Machine-learning estimates, not calculations

| crystal | theory | remark | work of separation per unit area [J/m^2] |
|---|---|---|---|
| orthorhombic RuAs2(101)/cubic ZnTe(110) | estimated r²SCAN+rVV10 | - | 0.92 |
| TiSi2(111) (Fddd)/tetragonal Sr4P2O(001) | estimated r²SCAN+rVV10 | this method failed a lab check: work of separation | 1.31 |
| cubic TmMg(100)/cubic Si(110) | estimated r²SCAN+rVV10 | this method failed a lab check: work of separation | 3.23 |
| cubic ScSb(100)/cubic SrTl(110) | estimated r²SCAN+rVV10 | - | 1.12 |
| cubic Sc3InN(110)/cubic GaP(110) | estimated r²SCAN+rVV10 | this method failed a lab check: work of separation | 1.88 |
| cubic RuAl(111)/cubic LaNi2(100) | estimated r²SCAN+rVV10 | - | 3.94 |
| cubic TiIr3(100)/CaF2-type NiSi2(111) | estimated r²SCAN+rVV10 | - | 4.64 |
| orthorhombic LaFeO3(100)/monoclinic YTaO4(001) | estimated r²SCAN+rVV10 | - | 1.56 |
| tetragonal Nb3B2(100)/orthorhombic Te2SO7(010) | estimated r²SCAN+rVV10 | this method failed a lab check: work of separation | 1.53 |
| hexagonal TiB2(0001)/tetragonal GeO2(101) | estimated r²SCAN+rVV10 | this method failed a lab check: work of separation | 5.58 |
| P21/m Ta2Se3(10-1) on P63/mmc Be(0001) | estimated r²SCAN+rVV10 | - | 0.41 |
| L12 ScRh3(100)/inverse perovskite Ti3AlN(100) | estimated r²SCAN+rVV10 | - | 4.8 |
| monoclinic CuAl(10-1)/B2 TmTl(110) | estimated r²SCAN+rVV10 | - | 2.25 |
| cubic TiW(100) [bcc (100)]/CsCl-type YAg(111) | estimated r²SCAN+rVV10 | - | 2.65 |
| cubic Cs2SnCl6(100)/pyrochlore La2Sn2O7(100) | estimated r²SCAN+rVV10 | - | 0.55 |
| P42/mnm TaO2(100) on P6/mmm YCu5(0001) | estimated r²SCAN+rVV10 | - | 1.99 |